amorphous Ag63Al27Fe10 oxide | ML-r2SCAN meta-GGA (remark: a learned potential made the glass) | dielectric constant κ (static) 13.8
non-crystalline Si₀.₄₈Hf₀.₂₇Sr₀.₂₅Ox | ML-r2SCAN meta-GGA (remark: a learned potential made the glass) | dielectric constant κ (static) 9.4
non-crystalline B₀.₄₆Te₀.₂₃Ba₀.₁₇In₀.₁₄ | ML-r2SCAN meta-GGA (remark: a learned potential made the glass) | dielectric constant κ (static) 17.3
amorphous Ge52Zn48 oxide | ML-r2SCAN meta-GGA (remark: a learned potential made the glass) | dielectric constant κ (static) 10.1
non-crystalline Si₀.₄₅Zr₀.₂₃Ga₀.₁₈W₀.₁₄Ox | ML-r2SCAN meta-GGA (remark: a learned potential made the glass) | dielectric constant κ (static) 7.9
non-crystalline silicon aluminum oxynitride (Si₀.₅₂Al₀.₄₈O₀.₆₈₇N₀.₇₁₅) | ML-r2SCAN meta-GGA (remark: a learned potential made the glass) | dielectric constant κ (static) 8.3
amorphous As30Ge22Te27Se21 | ML-r2SCAN meta-GGA (remark: a learned potential made the glass) | dielectric constant κ (static) 16.2
non-crystalline Se₀.₆₇As₀.₂₃Zn₀.₁ | ML-r2SCAN meta-GGA (remark: a learned potential made the glass) | dielectric constant κ (static) 11.3